# ML estimates for real and hypothetical materials

With ML-hybrid DFT (HSE06), we obtain for a (20-1) slab of monoclinic Rb3K2TlF6 in C2/m (from the bulk band edges) a VBM depth below vacuum of 5.37 eV. Calculations on a neutral Y vacancy in CaY5Ru4 in P4/mmm (Y-rich) with ML-DFT (r2SCAN) yield an E_form of 3.40 eV.